Q: What does ML-DFT-HSE06 give for the triclinic La2 O9 Si3 (0 0 1) surface (P-1) (from the bulk band edges)?
A: The ionization potential (IP) is 8.0 eV.

Task: estimate the ML-r²SCAN+rVV10 result for Cr(110) on Bi2O3(010) (bismite structure) (remark: this method failed a lab check).
Answer: separation work 2.0 J m⁻²